Estimates for ideal, clean interfaces

When the HfW2(111)/Ra(110) interface is calculated with surrogate r2SCAN+rVV10, the work of separation (WoS) is 2.03 J/m^2. When the SrY2O4(001)/GeAsSe(001) interface is calculated with surrogate r2SCAN+rVV10, the work of separation (WoS) is 0.46 J/m^2. When the CaZrO3(100)/LaTaO4(100) interface is calculated with surrogate r2SCAN+rVV10, the work of separation (WoS) is 1.37 J/m^2. When the YN(100)/CaGeN2(001) interface is calculated with surrogate r2SCAN+rVV10, the work of separation (WoS) is 0.97 J/m^2. We ran surrogate r2SCAN+rVV10 on Fm-3m ZrN(100) on Fm-3m Ar(100) (remark: this method failed a lab check: work of separation) and found that its work of separation (WoS) is 0.19 J/m^2. We ran surrogate r2SCAN+rVV10 on Im-3m Na(110) on Fm-3m RbBr(100) (remark: this method failed a lab check: work of separation) and found that its work of separation (WoS) is 0.13 J/m^2. When the Mo2GaC(10-10)/TaC(100) interface is calculated with surrogate r2SCAN+rVV10, the work of separation (WoS) is 1.86 J/m^2. When the Pd4Se(100)/TiIr3(100) interface is calculated with surrogate r2SCAN+rVV10, the work of separation (WoS) is 5.21 J/m^2. When the Ti(10-11)/Pd7Se4(010) interface is calculated with surrogate r2SCAN+rVV10, the work of separation (WoS) is 4.17 J/m^2. We ran surrogate r2SCAN+rVV10 on the RhSi(110)/BaPd(010) interface and found that its work of separation (WoS) is 1.9 J/m^2. We ran surrogate r2SCAN+rVV10 on the ScGe2(010)/HfSe3(001) interface (remark: this method failed a lab check: work of separation) and found that its work of separation (WoS) is 1.64 J/m^2. When I4/mcm Cr5B3(112) on I4/mcm CuAl2(101) is calculated with surrogate r2SCAN+rVV10, the work of separation (WoS) is 3.9 J/m^2. When the MoP(10-11)/AgLaOS(001) interface is calculated with surrogate r2SCAN+rVV10 (remark: this method failed a lab check: work of separation), the work of separation (WoS) is 1.92 J/m^2. When the LaMg3(110)/NbSe2(0001) interface is calculated with surrogate r2SCAN+rVV10, the work of separation (WoS) is 1.87 J/m^2. When the Nb(110)/δ-NbN(100) interface is calculated with surrogate r2SCAN+rVV10, the work of separation (WoS) is 3.18 J/m^2. We ran surrogate r2SCAN+rVV10 on Na(110) in contact with zinc blende-type SiC(110) (remark: this method failed its lab check) and found that its interfacial cleavage energy is 1.17 J/m^2. When the MoB2(10-14)/Mn2Au(110) interface is calculated with surrogate r2SCAN+rVV10, the work of separation (WoS) is 3.06 J/m^2. We ran surrogate r2SCAN+rVV10 on Ba(110) on SrF2(110) (fluorite structure) (remark: this method failed a lab check: a work of adhesion's change between two substrates) and found that its interfacial cleavage energy is 0.46 J/m^2. When the VN(100)/Sn2S3(001) interface is calculated with surrogate r2SCAN+rVV10 (remark: this method failed a lab check: work of separation), the work of separation (WoS) is 0.63 J/m^2. When the Cu(111)/NaYS2(0001) interface is calculated with surrogate r2SCAN+rVV10 (remark: this method failed a lab check: work of separation), the work of separation (WoS) is 0.42 J/m^2. We ran surrogate r2SCAN+rVV10 on the LaS(100)/V3B2(100) interface and found that its work of separation (WoS) is 2.41 J/m^2. We ran surrogate r2SCAN+rVV10 on the VTc(111)/SrAgP(10-12) interface (remark: this method failed a lab check: work of separation) and found that its work of separation (WoS) is 2.41 J/m^2. We ran surrogate r2SCAN+rVV10 on the NbIr3(111)/Co2FeSi(110) interface and found that its work of separation (WoS) is 4.8 J/m^2. We ran surrogate r2SCAN+rVV10 on the Ru7B3(11-20)/Ta(110) interface and found that its work of separation (WoS) is 6.25 J/m^2. We ran surrogate r2SCAN+rVV10 on the Ti4O5(101)/PbSe(110) interface (remark: this method failed a lab check: work of separation) and found that its work of separation (WoS) is 1.66 J/m^2. We ran surrogate r2SCAN+rVV10 on Al3Sc(111) in contact with Co-ended CoSi(111) (remark: this method has passed no lab check, and failed one on pairs that react) and found that its interfacial cleavage energy is 2.99 J/m^2. We ran surrogate r2SCAN+rVV10 on I4/mmm SnF4(001) on Fm-3m ThO2(110) and found that its work of separation (WoS) is 0.59 J/m^2. We ran surrogate r2SCAN+rVV10 on the Zr5Te6(10-11)/CoPt(101) interface and found that its work of separation (WoS) is 1.64 J/m^2. When the YPt3(111)/Mo2N(001) interface is calculated with surrogate r2SCAN+rVV10, the work of separation (WoS) is 3.3 J/m^2. When the TiAl3(101)/LiNbO2(0001) interface is calculated with surrogate r2SCAN+rVV10 (remark: this method failed a lab check: work of separation), the work of separation (WoS) is 0.93 J/m^2. When P63mc MgTe(10-10) on Pnma Sn2S3(001) is calculated with surrogate r2SCAN+rVV10, the work of separation (WoS) is 0.26 J/m^2. We ran surrogate r2SCAN+rVV10 on Ce(001) in contact with α-silicon nitride-type Si3N4(0001) (remark: this method failed its lab check) and found that its interfacial cleavage energy is 2.99 J/m^2.